Learned estimates of DFT results for possibly hypothetical materials (not simulated directly)

[ML-r2SCAN+rVV10] amorphous Ta oxynitride with 35% N (remark: a learned potential made the glass): Young's modulus = 131 GPa
[ML-r2SCAN] amorphous Co70B13Nb17 (remark: a learned potential made the glass; the modulus is about 15% above a fully relaxed glass's): Young's modulus = 170 GPa
[ML-r2SCAN+rVV10] a-Al-Sc-Si-O-N (cation ratio Al:Sc:Si = 63:23:14, N/(N+O) = 0.37) (remark: a learned potential made the glass): Young's modulus = 165 GPa
[ML-r2SCAN] amorphous Al72Si28 (remark: a learned potential made the glass; the modulus is about 15% above a fully relaxed glass's): Young's modulus = 87 GPa
[ML-r2SCAN+rVV10] amorphous tellurium tin germanium oxide (Sn/(Te+Sn+Ge) = 0.17, Ge/(Te+Sn+Ge) = 0.14) (remark: a learned potential made the glass): Young's modulus = 53 GPa
[ML-r2SCAN+rVV10] a-Ga–N–O–H (55 at.% Ga, 23 at.% N, 10 at.% O and 12 at.% H, 2.879 g/cc) (remark: a learned potential made the glass): Young's modulus = 206 GPa
[ML-r2SCAN+rVV10] amorphous Sr90P6Hf4 oxide (remark: a learned potential made the glass): Young's modulus = 55 GPa
[ML-r2SCAN+rVV10] a-Sr–Te (17 at.% Sr and 83 at.% Te) (remark: a learned potential made the glass): Young's modulus = 22 GPa
[ML-r2SCAN] WIr metallic glass (atomic ratio W:Ir = 70:30) (remark: a learned potential made the glass; the modulus is about 15% above a fully relaxed glass's): Young's modulus = 227 GPa
[ML-r2SCAN+rVV10] amorphous Ta73H27 at 2.191 g/cm³ (remark: a learned potential made the glass): Young's modulus = 170 GPa
[ML-r2SCAN+rVV10] a-BSiPOx (B:Si:P = 55:35:10) (remark: a learned potential made the glass): Young's modulus = 38 GPa
[ML-r2SCAN+rVV10] a-Ge–Te–Se–S (16 at.% Ge, 35 at.% Te, 18 at.% Se and 31 at.% S) (remark: a learned potential made the glass): Young's modulus = 16 GPa
[ML-r2SCAN+rVV10] amorphous Si80Ge16La4 oxide (remark: a learned potential made the glass): Young's modulus = 63 GPa
[ML-r2SCAN+rVV10] amorphous Ta57Na43 oxide (remark: a learned potential made the glass): Young's modulus = 65 GPa
[ML-r2SCAN+rVV10] a-SnSiInOx (Sn:Si:In = 40:34:26) (remark: a learned potential made the glass): Young's modulus = 96 GPa
[ML-r2SCAN+rVV10] a-Nb-O-N (N/(N+O) = 0.35) (remark: a learned potential made the glass): Young's modulus = 114 GPa